Surrogate-model predictions

1. R-3m PtCoO2(01-12) on Cmcm Pd3Te2(110): ML-predicted r2SCAN+rVV10 W_sep 1.49 J m⁻²